Ba2VCu9 (P4/mmm) by ML-r2SCAN => formation energy 0.10 eV per atom
orthorhombic Ti2SiN4 (Cmmm) by ML-BEEF-vdW => formation energy -1.29 eV per atom
monoclinic Ho2Si7NiPd6 (P2/c) by ML-r2SCAN => formation energy -0.73 eV per atom
cubic HfAs6P6Os4 (Im-3) by ML-r2SCAN => formation energy -0.39 eV per atom